These calculated values have been blurred a little, so none is exact

wurtzite aluminum nitride in P6₃mc, gallium at the aluminum position adjacent to oxygen at the nitrogen position | approximate DFT-HSE06 | binding energy (positive if they attract) (Fermi level at the conduction band's bottom): 1.22 eV
anatase (titanium dioxide), magnesium at the titanium position adjacent to an oxygen vacancy defect | approximate DFT-HSE06 | binding energy (positive if they attract) (between neutral defects): 5.26 eV
hexagonal gallium nitride, oxygen at the nitrogen position adjacent to oxygen at the nitrogen position | approximate DFT-HSE06 | binding energy (positive if they attract) (between neutral defects): 0.07 eV
zinc-blende CdTe in F-43m, In on Cd's site next to a vacancy of Cd | approximate DFT-HSE06 | binding energy (positive if they attract) (between neutral defects): 0.78 eV
diamond cubic silicon, substitutional nitrogen adjacent to the oxygen interstitial | approximate DFT-HSE06 | binding energy (positive if they attract) (N_Si(0) + O_i(0) → N_Si–O_i(0)): 1.2 eV
monoclinic hafnium oxide, lutetium at the hafnium position adjacent to niobium at the hafnium position | approximate DFT-HSE06 | binding energy (positive if they attract) (Lu_Hf(-1) + Nb_Hf(0) → Lu_Hf–Nb_Hf(-1)): 0.47 eV
c-boron nitride, beryllium at the boron position adjacent to silicon at the boron position | approximate DFT-HSE06 | binding energy (positive if they attract) (Fermi level at the valence band's top): 1.16 eV
4H-silicon carbide, phosphorus at the carbon position adjacent to scandium at the silicon position | approximate DFT-HSE06 | binding energy (positive if they attract) (between neutral defects): 3.75 eV
rutile tin dioxide, antimony at the tin position adjacent to a tin vacancy defect | approximate DFT-HSE06 (remark: Sb_Sn–v_Sn(+1) can rearrange into a lower defect; the host may rearrange around Sb_Sn–v_Sn(+1); Sb_Sn–v_Sn can rearrange into a lower defect; v_Sn(0) can rearrange into a lower defect; the host may rearrange around v_Sn(0); v_Sn can rearrange into a lower defect) | binding energy (positive if they attract) (Sb_Sn(+1) + v_Sn(0) → Sb_Sn–v_Sn(+1)): 0.72 eV
beta-silicon nitride in P6₃/m, carbon at the silicon position adjacent to a silicon vacancy defect | approximate DFT-HSE06 (remark: C_Si–v_Si(+1) can rearrange into a lower defect; the host may rearrange around C_Si–v_Si(+1); C_Si–v_Si can rearrange into a lower defect; v_Si can rearrange into a lower defect) | binding energy (positive if they attract) (C_Si(+1) + v_Si(0) → C_Si–v_Si(+1)): 2.78 eV
C-type yttrium oxide, germanium at the yttrium position adjacent to zirconium at the yttrium position | approximate DFT-HSE06 | binding energy (positive if they attract) (Ge_Y(-1) + Zr_Y(+1) → Ge_Y–Zr_Y(0)): 0.77 eV
2H-molybdenum disulfide, fluorine at the sulfur position adjacent to oxygen at the sulfur position | approximate DFT-HSE06 | binding energy (positive if they attract) (F_S(0) + O_S(0) → F_S–O_S(0)): 0.2 eV